1. orthorhombic La2Pt5Co5 (Pmmm): ML-r²SCAN transverse sound velocity 2.2 km s⁻¹
2. cubic Th3NpO8 (I-43m): ML-r²SCAN mass density 10 g/cc